## MgBe2N2 (10-11)/calcium hydride bromide (001) junction
ML-r²SCAN+rVV10 with HSE06 band edges results
valence band offset ΔEv (positive if lower in CaHBr): 2.8 eV

## RbDyO2 (10-14)/hexagonal molybdenum ditelluride (0001) junction
ML-r²SCAN+rVV10 with HSE06 band edges results
remark: 4f levels left out
valence band offset ΔEv (positive if lower in MoTe2): -0.3 eV

## lithium iodide (110)/Ca4As2O (101) junction
ML-r²SCAN+rVV10 with HSE06 band edges results
valence band offset ΔEv (positive if lower in Ca4As2O): -2.1 eV

## C2/c Y2MoO6(100) on Fm-3m KCl(100)
ML-r²SCAN+rVV10 with HSE06 band edges results
valence band offset ΔEv (positive if lower in KCl): 1.5 eV

## Cu2ZnSiTe4 (110)/rubidium azide (100) junction
ML-r²SCAN+rVV10 with HSE06 band edges results
valence band offset ΔEv (positive if lower in RbN3): 2.3 eV

## barium chloride (001)/strontium dialuminate (100) junction
ML-r²SCAN+rVV10 with HSE06 band edges results
valence band offset ΔEv (positive if lower in SrAl4O7): -0.2 eV

## hexagonal cadmium selenide (11-20)/Ca2PI (0001) junction, fit 2
ML-r²SCAN+rVV10 with HSE06 band edges results
valence band offset ΔEv (positive if lower in Ca2PI): -0.6 eV

## titanium trisulfide (001)/bismuth germanate (100) junction
ML-r²SCAN+rVV10 with HSE06 band edges results
valence band offset ΔEv (positive if lower in Bi4Ge3O12): 2.1 eV

## ferroelectric orthorhombic zirconia (100)/rubidium selenide (111) junction
ML-r²SCAN+rVV10 with HSE06 band edges results
valence band offset ΔEv (positive if lower in Rb2Se): -3.3 eV

## hexagonal boron nitride (0001)/magnesium antimonate (100) junction
ML-r²SCAN+rVV10 with HSE06 band edges results
valence band offset ΔEv (positive if lower in MgSb2O6): 2.6 eV

## indium phosphide (100)/AgCu2PS4 (010) junction
ML-r²SCAN+rVV10 with HSE06 band edges results
valence band offset ΔEv (positive if lower in AgCu2PS4): 0.6 eV

## mercuric iodide (001)/cubic hafnium oxide (110) junction
ML-r²SCAN+rVV10 with HSE06 band edges results
valence band offset ΔEv (positive if lower in HfO2): 0.2 eV

## NbRuSb (110)/calcium tungstate (112) junction, fit 2
ML-r²SCAN+rVV10 with HSE06 band edges results
valence band offset ΔEv (positive if lower in CaWO4): 4.1 eV

## CsAuCl3 (112)/AlGaAs2 (100) [zincblende (110)] junction
ML-r²SCAN+rVV10 with HSE06 band edges results
valence band offset ΔEv (positive if lower in AlGaAs2): -0.7 eV

## calcium scandate (001)/titanium trisulfide (001) junction
ML-r²SCAN+rVV10 with HSE06 band edges results
valence band offset ΔEv (positive if lower in TiS3): -0.8 eV

## potassium oxide (110)/InGaP2 (112) [zincblende (110)] junction
ML-r²SCAN+rVV10 with HSE06 band edges results
valence band offset ΔEv (positive if lower in InGaP2): -1.1 eV

## cubic zinc sulfide (110)/TmNiSb (110) junction
ML-r²SCAN+rVV10 with HSE06 band edges results
remark: 4f levels left out
valence band offset ΔEv (positive if lower in TmNiSb): -2.0 eV

## Zr3GeO8 (001)/copper gallium sulfide (110) junction
ML-r²SCAN+rVV10 with HSE06 band edges results
valence band offset ΔEv (positive if lower in CuGaS2): -3.1 eV

## SiC2N4 (110)/calcium peroxide (001) junction
ML-r²SCAN+rVV10 with HSE06 band edges results
valence band offset ΔEv (positive if lower in CaO2): -0.8 eV

## Fm-3m ScN(100) on Fd-3m Ge(111)
ML-r²SCAN+rVV10 with HSE06 band edges results
valence band offset ΔEv (positive if lower in Ge): -0.7 eV

## 6H silicon carbide (0001)A/calcium oxide (100) junction
ML-r²SCAN+rVV10 with HSE06 band edges results
valence band offset ΔEv (positive if lower in CaO): 2.7 eV

## magnesium germanium phosphide (001)/lead sulfide (100) junction
ML-r²SCAN+rVV10 with HSE06 band edges results
valence band offset ΔEv (positive if lower in PbS): -0.5 eV

## P63mc ZnO(11-20) on Fd-3m Si(100), fit 3
ML-r²SCAN+rVV10 with HSE06 band edges results
valence band offset ΔEv (positive if lower in Si): -2.2 eV

## tetracalcium trialuminate (100)/tetragonal hafnium oxide (100) junction
ML-r²SCAN+rVV10 with HSE06 band edges results
valence band offset ΔEv (positive if lower in HfO2): -0.2 eV